Surrogate-model predictions

With ML-estimated r2SCAN+rVV10, we obtain for TaP(101)/Ni3P(100) a work of interfacial separation of 3.39 J/m2.